These calculated values have been blurred a little, so none is exact

monoclinic HfO2, Si on Hf's site next to interstitial Li
functional: approximate HSE06
binding energy (positive if they attract) (Si_Hf(0) + Li_i(+1) → Si_Hf–Li_i(+1)): 0.88 eV

α-quartz SiO2, one Al atom in place of a host Si atom adjacent to C on the O sublattice
functional: approximate HSE06
remark: Al_Si–C_O(-1) is lower with its parts further apart; Al_Si–C_O(-3) has rearranged away from the named sites; Al_Si–C_O(-3) may not be converged
transition level for -1/-3 relative to the VBM: 6.09 eV